Estimated by a model fitted to DFT

ZnSe, mobile interstitial S in the -2 charge state, zinc-blende by estimated r2SCAN → migration barrier 1.17 eV